Approximate values: calculated results with some random noise added.

With approximate r2SCAN, the dopant energy at the interface relative to that in bulk In₀.₅Ga₀.₅As for an interstitial copper atom at the interface of In₀.₅Ga₀.₅As grown on (001)-oriented InP (incorporated dose: 1.43x10^14 at/cm2) is -0.01 eV.
Result for Zn vacancy in InGaZnO4 (P2/m, an ordered alloy), approximate HSE06 level, metastable ε(0/1-) − Ev: 1.1 eV.
What does approximate r2SCAN give for the dopant segregation energy (interface minus Si bulk) of an interstitial chlorine impurity at the film-substrate interface of Si₀.₇₅Ge₀.₂₅ on Si(001) (incorporated dose: 0.84x10^14 at/cm2) (remark: the alloy is an ordered stand-in)? about -0.09 eV.
Property: partitioning energy (bulk Ge minus bulk Si); system: a substitutional B impurity (Ge or Si site) at the Ge-on-Si(111) interface (incorporated dose: 1.95x10^14 at/cm2); approximate HSE06 value: about -0.62 eV.
As for a B dopant on a Si site paired with a vanadium dopant on a Si site in 4H-SiC (P6₃mc, hexagonal), the binding energy Eb for neutral defects (positive = bound) with approximate HSE06 comes out at 1.4 eV.
Here the 3D migration barrier for Fe migration by the interstitial mechanism in SiC (F-43m, 3C, charge +2) (remark: At the highest saddle the closed shell isn't the lowest electronic state; If the spin changes on the way, to 4 unpaired electrons, the barrier in r2SCAN could be as low as 2.76 eV; If the spin changes on the way, to 4 unpaired electrons, the barrier in HSE06 could be as low as 2.55 eV; If the spin changes on the way, to 2 unpaired electrons, the barrier in r2SCAN in the smaller cell could be as low as 2.86 eV) is given by approximate r2SCAN as about 3.2 eV.
The binding energy Eb for (C_N-C_N)¹⁻ formed from C_N¹⁻ + C_N⁰ (positive = bound) for the C_N-C_N associate in wurtzite AlN (P6₃mc, hexagonal), according to approximate r2SCAN, is 0.06 eV.
Using approximate HSE06, we find that the binding energy Eb for neutral defects (positive = bound) for the Hᵢ-Hᵢ associate in wurtzite AlN (P6₃mc, hexagonal) is 3.3 eV.
The approximate r2SCAN result for the change in the band discontinuities ΔEv and ΔEc (In₀.₅Ga₀.₅As minus InP) of Al replacing Ga or In at the interface of In₀.₅Ga₀.₅As grown on InP(001) (incorporated dose: 1.43x10^14 at/cm2) is about 0.0 eV.
Within approximate r²SCAN+rVV10 with HSE06 band edges, the ΦBn for P63/mmc Hf(0001) on P4/nmm PbClF(001) (remark: this method failed a lab check: a barrier's change between two metals on one substrate) comes to 1.23 eV.
The approximate HSE06 with spin–orbit coupling functional places the Ev(first layer) - Ev(second layer) for In₀.₅Al₀.₅As₀.₉₃₇₅Sb₀.₀₆₂₅/InAs, coherently strained to (001)-oriented AlP₀.₁₈₇₅Sb₀.₈₁₂₅ at -0.2 eV.
For a system consisting of Ga in place of Ge or Si at the interface of Ge on Si(110) (1.59×10¹⁴ per cm²), the approximate r2SCAN dopant segregation energy (interface minus Si bulk) is about -0.43 eV.
The value we adopt for the approximate HSE06 binding energy Eb for (Ge_Al-Zr_Al)²⁻ formed from Ge_Al¹⁻ + Zr_Al¹⁻ (positive = bound) of the Ge_Al-Zr_Al associate in wurtzite AlN (P6₃mc, hexagonal) (remark: the host may rearrange around Ge_Al–Zr_Al(-2)) is 1.28 eV.
